Estimates, from a fitted model

# ML-estimated band gap energy [eV]; ML-estimated Knoop hardness [GPa]
MgZrS3, 2.47, 3.27
Ti0.96Zr0.04O2, 3.19, 8.4
TeBr3.9Cl0.1, 2.41, 0.60
Rb4Al3Ag3W2Br24, 2.41, 0.99
C5.52O0.48H5N, 2.23, 2.33
La4TlBiS9, 1.81, 2.46
Cu7CoO5I, 1.93, 2.76
Li0.5Zn0.38Ge1.62Ga0.5N3, 3.40, 14.2